antifluorite Be2C, Li-on-Be substitution (Li_Be); ML-HSE06 (remark: further charges may be stable); (0/1-) CTL above the VBM: 0.0 eV
junction between SrZrO3 and La0.5Bi0.5YO3, pseudomorphic on SrZrO3(001); an ML model of a dielectric-dependent hybrid + spin-orbit coupling (remark: this method failed a lab check); VBO (SrZrO3 − La0.5Bi0.5YO3): -1.3 eV
CoTiN2 [R-3m, no. 166], N-site vacancy (V_N); ML-r²SCAN with HSE06 band edges (remark: further charges may be stable); (1+/0) CTL above the VBM: 1.3 eV
SnGe2O5 [P21/c, no. 14]; ML-HSE06; estimated band gap: 3.2 eV
Zr3Nb3Au2 [R-3m, no. 166]; ML-r2SCAN; modulus of elasticity in shear: 57 GPa
Si–Sb–Se glass (18 at.% Si, 6 at.% Sb and 76 at.% Se); ML-r2SCAN (remark: a learned potential made the glass); dielectric constant κ (static): 8
YScCu [Pnma, no. 62]; ML-r2SCAN; bulk modulus B0: 67 GPa
AcSeS [Pnma]; ML-HSEsol; estimated band gap: 0.9 eV
amorphous Sb14Se60Te26; ML-r²SCAN+D3 (remark: a learned potential made the glass); ΔE_form: 0.0 eV per atom
Pm-3n Mo3Ge(110) on Fm-3m TiN(100); ML-r²SCAN+rVV10 (remark: this method failed a lab check); interfacial work of separation: 3.0 J m-2
RbMnF3 [R3c, no. 161]; ML-r2SCAN; high-frequency dielectric constant ε∞ (r2SCAN): 2.3
YSc2Mg9 [R-3m, no. 166]; ML-HSE06; estimated band gap: 0.0 eV